Surrogate-model predictions

tetragonal zinc aluminum telluride (100) with an orthorhombic nickel monoboride (010) overlayer; ML-predicted r2SCAN+rVV10 (remark: this method failed a lab check: work of separation); work of separation 0.72 J/m²
Fm-3m Au(111) on P63/mmc Nb4AlC3(0001); ML-predicted r2SCAN+rVV10; work of separation 3.52 J/m²
P21/m Nb2Se3(10-1) on P4/nmm ZrSiS(001); ML-predicted r2SCAN+rVV10; work of separation 0.35 J/m²
cubic germanium(100) with a cubic sodium selenide (111) overlayer; ML-predicted r2SCAN+rVV10; work of separation 0.57 J/m²
monoclinic lutetium tantalate (11$\bar{1}$) with a tetragonal indium(001) overlayer; ML-predicted r2SCAN+rVV10 (remark: this method failed a lab check: work of separation); work of separation 0.38 J/m²
R3m MoS2(0001) on P41212 SiO2(101); ML-predicted r2SCAN+rVV10; work of separation 0.65 J/m²
cubic germanium(100) with a tetragonal iron palladium (001) overlayer; ML-predicted r2SCAN+rVV10 (remark: this method failed a lab check: work of separation); work of separation 2.85 J/m²
cubic MgCu$_{2}$(111) with a hexagonal trititanium aluminide (0001) overlayer; ML-predicted r2SCAN+rVV10; work of separation 3.95 J/m²
cubic trimolybdenum silicide (110) with a cubic aluminum(111) overlayer; ML-predicted r2SCAN+rVV10; work of separation 4.56 J/m²
Im-3m Mo(110) on I41/amd YSi2(103); ML-predicted r2SCAN+rVV10; work of separation 3.58 J/m²
hexagonal Nb$_{2}$AlC(0001) with a hexagonal ZrNi$_{3}$(0001) overlayer; ML-predicted r2SCAN+rVV10; work of separation 4.8 J/m²
hexagonal vanadium diboride (10$\bar{1}$1) with a hexagonal Ti$_{2}$AlN(0001) overlayer; ML-predicted r2SCAN+rVV10; work of separation 4.9 J/m²
tetragonal hafnium oxide (001) with an orthorhombic Y$_{3}$TaO$_{7}$(010) overlayer; ML-predicted r2SCAN+rVV10; work of separation 2.04 J/m²
TiN(001) on NbB(111) (CrB structure); ML-predicted r2SCAN+rVV10 (remark: this method has passed no lab check, and failed one on pairs that react); work of separation 2.48 J/m²
P-3m1 Ti2O(0001) on P63/mmc Li3P(10-10); ML-predicted r2SCAN+rVV10 (remark: this method failed a lab check: work of separation); work of separation 1.71 J/m²
monoclinic Pt$_{6}$Si$_{5}$(001) with a cubic LaPd$_{3}$(110) overlayer; ML-predicted r2SCAN+rVV10; work of separation 3.42 J/m²
orthorhombic LaRh(111) with a tetragonal molybdenum dioxide (100) overlayer; ML-predicted r2SCAN+rVV10; work of separation 1.89 J/m²
cubic zinc sulfide (100) with a hexagonal technetium(10$\bar{1}$0) overlayer; ML-predicted r2SCAN+rVV10 (remark: this method failed a lab check: work of separation); work of separation 2.5 J/m²
P4/mmm CoPt(001) on Ia-3 Pr2O3(110); ML-predicted r2SCAN+rVV10 (remark: this method failed a lab check: work of separation); work of separation 2.02 J/m²
hexagonal CoSn(0001) with an orthorhombic BaPd(010) overlayer; ML-predicted r2SCAN+rVV10; work of separation 1.67 J/m²
cubic sodium iodide (100) with a tetragonal yttrium tetraboride (001) overlayer; ML-predicted r2SCAN+rVV10 (remark: this method failed a lab check: work of separation); work of separation 0.89 J/m²
P63/mmc PtSb(10-10) on I41/amd YSi2(001); ML-predicted r2SCAN+rVV10; work of separation 1.42 J/m²
tetragonal calcium tungstate (001) with an orthorhombic tantalum monoboride (010) overlayer; ML-predicted r2SCAN+rVV10 (remark: this method failed a lab check: work of separation); work of separation 2.11 J/m²
cubic gallium nitride (110) with an orthorhombic tungsten diphosphide (111) overlayer; ML-predicted r2SCAN+rVV10 (remark: this method failed a lab check: work of separation); work of separation 2.01 J/m²